The following values are all machine-learning estimates of the named functional's results, rather than calculations or measurements. Some random noise has been added.

For a single Be atom replacing Si at the interface between BaGe and Si(001) (remark: an idealized interface), the estimated r2SCAN segregation energy per dopant atom is -1.31 eV.
The short answer is that the estimated r2SCAN interfacial dopant segregation energy for Zr at an interstitial site placed at the TiAl (L10)-on-SiGe(110) interface (remark: an idealized interface) is about -3.5 eV.
System: the C_i defect where Pd5In3 meets Si(111) (remark: an idealized interface); functional: estimated r2SCAN; bulk-to-interface segregation energy: -2.1 eV.
Estimated best-site segregation energy for an interface between LaPd3 and Si(001) containing Zn on the Si sublattice (remark: an idealized interface) (estimated r2SCAN): -2.7 eV.
Estimated r2SCAN | Zn substituting for Si in the interfacial region of amorphous Nb2O5/Si(001) (remark: an idealized interface; a learned potential made the glass) | interface segregation energy (referenced to the dopant inside the semiconductor, negative if the best interface site attracts it) | -1.3 eV
In the case of an extra Ti atom between lattice sites in the interfacial region of amorphous SiO2/Si(001) (remark: an idealized interface; a learned potential made the glass), the solute segregation energy (energy with the dopant at its preferred interface site less that with it in the semiconductor) from estimated r2SCAN is 0.1 eV.
We consider an extra Cr atom between lattice sites at the junction of Zr2Cu and Si(001) (remark: an idealized interface), for which the estimated r2SCAN dopant segregation energy (positive if the dopant prefers the semiconductor interior to every interface site) is -1.99 eV.
Within the estimated r2SCAN approximation, the interfacial segregation energy for Hf2Ni on Si(001) with a single B interstitial at the interface (remark: an idealized interface) takes the value about -2.9 eV.
According to estimated r2SCAN, the best-site segregation energy (interface minus semiconductor interior) for Ga on a host lattice site sitting between the NiSi2 film and the Ge(110) surface (remark: an idealized interface) equals about -0.2 eV.
Q: What is the estimated r2SCAN interfacial dopant segregation energy for substitutional Se at the plane of contact between Y3Si5 and Ge(001) (remark: an idealized interface)? A: -3.6 eV.
For an interface between VGe2 (CrSi2 type) and SiGe(001) containing one Mg atom in place of a host Si atom (remark: an idealized interface), estimated r2SCAN gives the best-site segregation energy (interface minus semiconductor interior) as about -2.0 eV.
Based on estimated r2SCAN, the segregation energy (negative when the best interface site is more stable than a site inside the semiconductor) for a substitutional Ga atom at the interface between Ba and Si(001) (remark: an idealized interface) is estimated at -0.76 eV.
Evaluating the best-site segregation energy for a single vanadium interstitial located at the Ge(001)/Cr boundary (remark: an idealized interface) with estimated r2SCAN gives -4.6 eV.
Next is Bi substituting for Si placed at the Ba (bcc)-on-Si(001) interface (remark: an idealized interface), where estimated r2SCAN puts the best-site segregation energy at -1.3 eV.
If estimated r2SCAN is used for an interstitial Zn atom at the interface of BaSi (relaxed from COD 2311051) on Si(001) (remark: an idealized interface), the resulting segregation energy (minimum dopant energy over interface sites minus its energy within the semiconductor) is about -2.4 eV.
According to estimated r2SCAN, the solute segregation energy (energy with the dopant at its preferred interface site less that with it in the semiconductor) for Pt2Ge on Si(111) with a single Zn interstitial at the interface (remark: an idealized interface) equals -2.3 eV.
Checked the estimated r2SCAN segregation energy (minimum dopant energy over interface sites minus its energy within the semiconductor) for the As_Si substitutional defect at the interface of SiGe(110) with an overlayer of Ru2Si (remark: an idealized interface) and got -0.81 eV.
For reference, the estimated r2SCAN minimum segregation energy (interface minus semiconductor interior, at the most favourable site) for an extra Cu atom between lattice sites at the interface of amorphous Tm0.7Al0.3O0.91N0.39 on SiGe3(001) (remark: an idealized interface; a learned potential made the glass) is about -1.6 eV.
